| Formula | Space group | Case | Functional | Result |
|---|---|---|---|---|
| Ag2AuPSe4 | I-4 | - | ML-r2SCAN+rVV10 | Tr(κL)/3 of the isotopically pure material at room temperature (BTE, r2SCAN functional) 0.24 W m⁻¹ K⁻¹ |
| Fr3Mo2Br9 | P63/mmc | at 300 K | ML-r2SCAN+U+rVV10 | κL (isotopically pure) 0.4 W m⁻¹ K⁻¹ |
| ordered Sn0.75Ge0.25TeSe | Pc | T = 300 K | ML-r2SCAN+rVV10 | κL (isotopically pure) 0.7 W m⁻¹ K⁻¹ |
| LiO4VZr | Imma | T = 300 K | ML-r2SCAN+U | κL (isotopically pure) 9 W m⁻¹ K⁻¹ |
| CaMnO8Se2 | R-3 | T = 300 K | ML-r2SCAN+U | κL (isotopically pure) 1.2 W m⁻¹ K⁻¹ |
| AuCdNaTe2 | Pccm | - | ML-r2SCAN+rVV10 | Tr(κL)/3 of the isotopically pure material at room temperature (BTE, r2SCAN functional) 0.5 W m⁻¹ K⁻¹ |
| Ga2N3Si | Pmc21 | T = 300 K | ML-DFT (r2SCAN) | κL (isotopically pure) 84 W m⁻¹ K⁻¹ |
| AgLiS16Sc10 | Amm2 | T = 300 K | ML-DFT (r2SCAN) | κL (isotopically pure) 1.9 W m⁻¹ K⁻¹ |
| La3InO6 | Cmc21 | - | ML-DFT (r2SCAN) | Tr(κL)/3 of the isotopically pure material at room temperature (BTE, r2SCAN functional) 3.1 W m⁻¹ K⁻¹ |
| Ge2HfO6 | P42/mnm | temperature: 300 | ML-DFT (r2SCAN) | Tr(κL)/3 of the isotopically pure material at room temperature (BTE, r2SCAN functional) 12 W m⁻¹ K⁻¹ |
| Al2As2MgS | Cmc21 | temperature: 300 | ML-DFT (r2SCAN) | Tr(κL)/3 of the isotopically pure material at room temperature (BTE, r2SCAN functional) 22 W m⁻¹ K⁻¹ |
| Ga2K6Ni3SnTe10 | Immm | T = 300 K | ML-r2SCAN+rVV10 | κL (isotopically pure) 0.5 W m⁻¹ K⁻¹ |
| ORa4S3 | Pmmn | - | ML-DFT (r2SCAN) | Tr(κL)/3 of the isotopically pure material at room temperature (BTE, r2SCAN functional) 1.8 W m⁻¹ K⁻¹ |
| BaFe2GeSe6 | P21212 | temperature: 300 | ML-r2SCAN+rVV10 | Tr(κL)/3 of the isotopically pure material at room temperature (BTE, r2SCAN functional) 0.7 W m⁻¹ K⁻¹ |
| Co2S12Tl2Zr5 | P-3m1 | - | ML-r2SCAN+D4 | Tr(κL)/3 of the isotopically pure material at room temperature (BTE, r2SCAN functional) 1.2 W m⁻¹ K⁻¹ |
| BaLaAuS3 | Pnma | - | ML-DFT (r2SCAN) | Tr(κL)/3 of the isotopically pure material at room temperature (BTE, r2SCAN functional) 1.1 W m⁻¹ K⁻¹ |